These calculated values have been blurred a little, so none is exact.

If you need the ε(2−/4−) − E_v for the oxygen-oxygen pair (Oᵢ–Oᵢ) in cubic yttrium(III) oxide (remark: O_i–O_i(-4) is lower with its parts further apart), approximate DFT (r2SCAN) gives 2.37 eV.
Note that the approximate r2SCAN+rVV10 energy per unit area to separate the interface into unrelaxed slabs for single-layer GaS on a Tl(0001) electrode is about 0.39 J/m².
The approximate r2SCAN+rVV10 with HSE06 band edges data give the electron injection barrier for single-layer SnSe on a Ca₂N electrode (remark: the sheet didn't stay whole; this method failed a lab check: a barrier's change between two contacts, against spectra) as 0.40 eV.
With approximate DFT (r2SCAN), the migration barrier E_m in the [0 0 1] direction for Pd migration by the interstitial mechanism in Si3N4 (P63/m, β-phase, charge 0) is about 0.12 eV.
For the VBO (film − the substrate) of Fm-3m K2PtCl6(111) on Fm-3m HfO2(111), approximate r2SCAN+rVV10 with HSE06 band edges yields about -0.34 eV.
Applied to Zn migration by the vacancy mechanism in Rh (Fm-3m, fcc, on Rh's site, paired with a vacancy of Rh), approximate DFT (r2SCAN) gives the energy required to form a vacancy as about 1.4 eV.
In the approximate DFT (r2SCAN) description of vacancy-mediated silver diffusion on the molybdenum sublattice in bcc molybdenum (Im3̄m), the Q_d is about 4.20 eV.
